Formula & Space group & System & Method & Remark & Result \\
\hline
Br$_3$NNa$_6$ & Ibca & - & ML-r²SCAN & - & hole effective mass m$_p$* 13.7 m₀ \\
KSbO$_3$/La$_{0.5}$Bi$_{0.5}$ScO$_3$ heterojunction grown on LSAT(001) & - & - & an ML model of a dielectric-dependent hybrid+SOC & this method failed a lab check & barrier height for holes going from the first layer to the second layer -1.55 eV \\
Al$_4$Au$_5$CoLa$_4$Sr & P3m1 & (10$\bar{1}$5)-oriented surface & an ML model of the study of adsorption in HSE06+D4 (starting from r2SCAN's structures) & - & CH$_3$ adsorption energy (HSE06+D4) 0.02 eV \\
intermetallic Cu$_2$Ba$_3$ & C2/m & - & ML-r²SCAN & - & free-carrier plasma frequency 2.00 eV \\
Ra2La2CoTe2O12 & R-3 & - & ML-r2SCAN+U & - & rigidity modulus 50 GPa \\
ordered PbSe$_{0.875}$S$_{0.125}$ & P4/mbm & - & ML-r2SCAN+D4 & - & directionally averaged lattice thermal conductivity κ$_l$ at 300 K for a monoisotopic composition (Peierls–Boltzmann equation, r2SCAN) 1.20 W/(m·K) \\
cesium rhenium bromide (CsReBr$_4$) & Pbca & (010)-oriented surface & ML-r2SCAN+rVV10 & - & specific surface energy 0.17 J m-2 \\
amorphous Ta63Ba20Bi17 oxide & - & - & ML-r2SCAN with HSE06's shift & a learned potential made the glass; this method failed a lab check & predicted optical gap E$_{opt}$ from Tauc extrapolation 4.45 eV \\
amorphous Si94B6 oxynitride with 39% N & - & - & ML-r2SCAN+rVV10 & a learned potential made the glass & E 130 GPa \\
neodymium gallium chromium oxide (Nd$_3$Ga$_2$CrO$_9$) & P$\bar{3}$m1 & - & ML-r2SCAN+U & - & hole effective mass m$_p$* 4.7 m₀ \\
strontium tungsten oxide (SrWO$_4$) & P$\bar{1}$ & (001)-oriented surface & ML-r²SCAN & - & valence band maximum below the vacuum level 7.25 eV \\
SrMgIrO6 & P312 & - & ML-HSE06 & - & electronic part of the relative permittivity (ε$_{el}$) 6.20 \\
NbFeTe$_3$ in bilayer form & - & - & ML-r2SCAN+rVV10 & this method failed a lab check & reversible work of separation per unit interface area 0.336 J m-2 \\
intermetallic MgPd$_3$Al$_2$ & P$\bar{3}$m1 & - & ML-r²SCAN & - & E$_{form}$ -0.84 eV atom⁻¹ \\
yttrium copper silicide (YCuSi$_3$) & Cmmm & (010)-oriented surface & ML-r²SCAN & - & electron work function 5.07 eV \\
strontium chromium titanium oxide (Sr$_3$CrTi$_2$O$_9$) & C2/m & - & ML-r2SCAN+U and HSE06 & - & electronic part of the relative permittivity (ε$_{el}$) 5.57 \\